Estimates, from a fitted model

For each compound: ML-estimated C_33 [GPa]; ML-estimated thermal conductivity [W m⁻¹ K⁻¹]; ML-estimated bulk modulus K [gigapascals]
Be<sub>4</sub>Sc: 233 67 100